| Crystal | Symmetry | Case | Theory | Median phonon mean free path for heat conduction [nm] |
|---|---|---|---|---|
| InI3 | C2/m | at 300 K | ML-r2SCAN+rVV10 | 15 |
| CsLi2S3H3 | P21/c | T/K = 300 | ML-r2SCAN | 10 |
| Al2AgO4 | P21/m | T/K = 300 | ML-r2SCAN | 24 |
| LaHgO2 | P3121 | at 300 K | ML-r2SCAN+U | 32 |
| Al2BaSb2O7 | Pmc21 | T/K = 300 | ML-r2SCAN | 20 |
| YCoO3 | Pnma | at 300 K | ML-r2SCAN+U | 63 |
| PtSrH4 | Immm | T/K = 300 | ML-r2SCAN | 25 |
| SrZnNiP2O8 | P-1 | T/K = 300 | ML-r2SCAN+U | 25 |